Within an ML model of a dielectric-dependent hybrid + SOC, β-Al0.5In0.5GaO3/β-Al0.25Ga1.75O3 on β-Al0.25Ga1.75O3(010) (remark: this method failed a lab check) is found to have a valence band discontinuity ΔE_v (positive if higher in β-Al0.5In0.5GaO3) of 0.22 eV.

NaBa2N (R3m, #160) was studied in ML-DFT-r2SCAN, where its shear modulus G equals 5.3 GPa.